Machine-learning estimates, not calculations

Formula & Method & Remark & Work of separation [J/m²] \\
\hline
I4/mcm Mo5Si3(100) on I4/mmm TiAl3(101) & surrogate r²SCAN+rVV10 & - & 4 \\
PtSn (10$\bar{1}$0) [P6$_{3}$/mmc] on LaRhO$_{3}$ (100) [Pnma] & surrogate r²SCAN+rVV10 & this method failed a lab check: work of separation & 2.1 \\
Sr$_{3}$SnO (110) [Pm$\bar{3}$m] on ZrO$_{2}$ (100) [P4$_{2}$/nmc] & surrogate r²SCAN+rVV10 & this method failed a lab check: work of separation & 1.3 \\
SrCuAs (0001) [P6$_{3}$/mmc] on AlSb (111)A [F$\bar{4}$3m] & surrogate r²SCAN+rVV10 & - & 1.2 \\
HfSi$_{2}$ (021) [Cmcm] on BaAg$_{2}$ (011) [Imma] & surrogate r²SCAN+rVV10 & - & 1.5 \\
YPt$_{2}$ (100) [Fd$\bar{3}$m] on CaO (100) [Fm$\bar{3}$m] & surrogate r²SCAN+rVV10 & this method failed a lab check: work of separation & 1.2 \\
P-3m1 Pr2O3(0001) on P-3m1 CaMg2N2(0001) & surrogate r²SCAN+rVV10 & - & 1.1 \\
P212121 Ag2GeO3(011) on Pm-3m KHgF3(110) & surrogate r²SCAN+rVV10 & - & 1 \\
TiSe (10$\bar{1}$0) [P6$_{3}$/mmc] on InTaO$_{4}$ (11$\bar{1}$) [P2/c] & surrogate r²SCAN+rVV10 & this method failed a lab check: work of separation & 1.5 \\
I41/amd Sn(100) on R-3m KLaS2(10-14) & surrogate r²SCAN+rVV10 & this method failed a lab check: work of separation & 0.5 \\
Pm-3n V3Sb(110) on F-43m BeTe(110) & surrogate r²SCAN+rVV10 & this method failed a lab check: work of separation & 2.9 \\
MgTiO$_{3}$ (0001) [R$\bar{3}$] on CaPdF$_{6}$ (01$\bar{1}$2) [R$\bar{3}$] & surrogate r²SCAN+rVV10 & - & 0.8 \\